orthorhombic LaSn2Pt(010) surface in Cmcm | ML-r²SCAN | direction-averaged surface stress (tensile positive): 1.15 N/m
orthorhombic BaSrGe2Pd4 in Cmcm | ML-r²SCAN | ε″(633 nm): 12.9
Ga0.6875In0.3125As/In0.9375Al0.0625As0.125P0.875 on a (001) InP substrate | ML-HSE06 with spin–orbit coupling | predicted Eg(In0.9375Al0.0625As0.125P0.875): 1.36 eV
B-terminated Mo2B (001)–Cu (111) interface | ML-r²SCAN+rVV10 (remark: this method failed a lab check) | work of adhesion Wad (at most 2γ_metal): 3.57 J m⁻²